Provenance: each value below was estimated by a machine-learned model emulating the named method, and none was calculated or measured. Some random noise has been added.

The estimated HSE functional places the binding energy (neutral defects, > 0 is attractive) for the nickel-vacancy pair (Ni_{i}–V_{O}) in hafnium oxide (Pca21) at 2.1 eV.
The entry for a complex of Se incorporated on the F sublattice and Co at an interstitial site in fluorite CaF$_{2}$ records the estimated HSE pair binding energy (neutral pair from neutral constituents, energy released on pairing) as about 5.93 eV.
Evaluating the pair binding energy (neutral pair from neutral constituents, positive = bound) for a vacancy–Au defect pair (V_Sb–Au_i) in gallium(III) antimonide (GaSb) with estimated HSE gives 2.61 eV.
The estimated HSE prediction for the binding energy Eb for neutral pair from neutral constituents (energy released on pairing) of Pt at the Ti position paired with Mo in an interstitial position in tetragonal strontium titanium oxide is 5.6 eV.
System: the (Cl_O–W_i) defect complex in ceria (CeO2) (Fm-3m, No. 225); functional: estimated HSE; Eb (neutral defects, positive if bound): -0.19 eV.
Density functional theory with estimated HSE puts the binding energy (positive if they attract) (between neutral defects) for the Na_{i}-Ni_{Si} associate in 4H-silicon carbide (P63mc) at 3.6 eV.
The value we adopt for the estimated HSE binding energy of the complex (neutral pair from neutral constituents, energy cost of separating the pair) of Sb on La's site next to interstitial Sc in hexagonal La2O3 (P-3m1) is 1.2 eV.
The estimated HSE value of the pair binding energy (neutral pair from neutral constituents, isolated defects minus complex) for the (Cr(i)–Ti(i)) defect complex in zircon (ZrSiO4) is about 0.9 eV.
The estimated HSE value of the binding energy (separated minus paired, all defects neutral) for the nearest-neighbour pair of one Mn atom adsorbed on the sheet and Zn substituting for W in 1L-WSe2 is 3.9 eV.
Note that the estimated HSE E_bind (energy released on pairing) for neutral defects for Ge on Ca's site next to interstitial Mn in CaF2 (Fm-3m) is 2.6 eV.
Next is the fluorine-zinc pair (FAs–ZnAl) in B3 aluminum arsenide, where estimated HSE puts the association energy (energy released on pairing) for neutral defects at 2.11 eV.
Note that the estimated HSE pair dissociation energy (energy needed to split the neutral pair into isolated neutral defects) for the nearest-neighbour pair of S at a site normally held by Mo and one Cu atom adsorbed on the sheet in 1L-MoTe2 is about 2.0 eV.
Note that the estimated HSE pairing energy (> 0 is attractive) for neutral pair from neutral constituents for Bi on N's site next to Ni on Ga's site in wurtzite GaN (P63mc) is 3.30 eV.
Estimated HSE predicts the binding energy (energy released when two neutral defects form a neutral pair) for 1L-MoSe2 containing Zn on the Mo sublattice and a single Ni atom replacing Mo as nearest neighbours to be about 1.2 eV.
For the Zn-Zn pair (Zn_i–Zn_i) in molybdenite (MoS2) (P63/mmc, No. 194), we find the estimated HSE binding energy (positive if they attract) (between neutral defects) to be about 1.0 eV.
For interstitial Al next to interstitial Ru in wurtzite GaN (P63mc), estimated HSE gives the binding energy (isolated defects minus complex) for neutral defects as about 0.66 eV.
Note that the estimated HSE Eb for neutral defects (positive = bound) for the N-Re pair (N_i–Re_Hf) in ferroelectric orthorhombic HfO2 is 2.3 eV.
Checked the estimated HSE binding energy (positive if they attract) (between neutral defects) for the Nb<sub>Cu</sub>–Pd<sub>i</sub> complex in Cu2 O1 (Pn-3m) and got 2.80 eV.
